Output of a DFT surrogate for possibly hypothetical materials.

Within ML-r²SCAN, ZnScN (space group Pmma) is found to have an interband part of Im ε(ω) at a photon energy of 0.5 eV of 14.
Within ML-r²SCAN, La4Ag3Au2 (space group P-3m1) is found to have an interband part of Im ε(ω) at a photon energy of 0.5 eV of 80.
Within ML-r²SCAN, Y3Mg3Al3In3Ir4 (space group C2/m) is found to have an interband part of Im ε(ω) at a photon energy of 0.5 eV of 65.
Within ML-r²SCAN, Zr2NPSe2 (space group Imm2) is found to have an interband part of Im ε(ω) at a photon energy of 0.5 eV of 8.
Within ML-r²SCAN, SrCa3Zn8 (space group R3m) is found to have an interband part of Im ε(ω) at a photon energy of 0.5 eV of 81.
SiNiIrSn (space group P-4m2) was studied in ML-r²SCAN, where its interband part of Im ε(ω) at a photon energy of 0.5 eV equals 29.
Within ML-r²SCAN, BaPd2Sn5 (space group Immm) is found to have an interband part of Im ε(ω) at a photon energy of 0.5 eV of 76.
NiPd3P2 (space group Ibam) was studied in ML-r²SCAN, where its interband part of Im ε(ω) at a photon energy of 0.5 eV equals 56.
Within ML-r²SCAN, LaAlPd (space group Cmcm) is found to have an interband part of Im ε(ω) at a photon energy of 0.5 eV of 51.
Mn2Zn2IrPtGa2 (space group P-4m2) was studied in ML-r²SCAN, where its interband part of Im ε(ω) at a photon energy of 0.5 eV equals 47.
Within ML-r²SCAN, TbCoGa5 (space group P4/mmm) is found to have an interband part of Im ε(ω) at a photon energy of 0.5 eV of 34.
Within ML-r²SCAN, La2VAs4Ir2Rh (space group C2/m) is found to have an interband part of Im ε(ω) at a photon energy of 0.5 eV of 35.
BaCa6Sn3N2 (space group Cmmm) was studied in ML-r²SCAN, where its interband part of Im ε(ω) at a photon energy of 0.5 eV equals 7.
Within ML-r²SCAN, Ta5AlAg2SnC4 (space group Pm) is found to have an interband part of Im ε(ω) at a photon energy of 0.5 eV of 51.
Within ML-r²SCAN, Sc6TeSe5 (space group P-6m2) is found to have an interband part of Im ε(ω) at a photon energy of 0.5 eV of 66.
Within ML-r²SCAN, MgSiAu2Cl3 (space group P-6m2) is found to have an interband part of Im ε(ω) at a photon energy of 0.5 eV of 1.2.
YRhPt6 (space group P4/mmm) was studied in ML-r²SCAN, where its interband part of Im ε(ω) at a photon energy of 0.5 eV equals 100.
Within ML-r²SCAN, B4PdBi3 (space group Pmm2) is found to have an interband part of Im ε(ω) at a photon energy of 0.5 eV of 37.
Within ML-r²SCAN, EuRuTi4Si2 (space group P4/mmm) is found to have an interband part of Im ε(ω) at a photon energy of 0.5 eV of 52.
Within ML-r²SCAN, Sr3La2Er5Au5 (space group P63mc) is found to have an interband part of Im ε(ω) at a photon energy of 0.5 eV of 65.
LiY4Sc4AlN2 (space group P4/mcc) was studied in ML-r²SCAN, where its interband part of Im ε(ω) at a photon energy of 0.5 eV equals 37.
Ca2Zn3Si2 (space group C2/m) was studied in ML-r²SCAN, where its interband part of Im ε(ω) at a photon energy of 0.5 eV equals 26.
Within ML-r²SCAN+rVV10, La3SiSb (space group Cmmm) is found to have an interband part of Im ε(ω) at a photon energy of 0.5 eV of 34.
Within ML-r²SCAN, TbCuGe (space group P63/mmc) is found to have an interband part of Im ε(ω) at a photon energy of 0.5 eV of 8.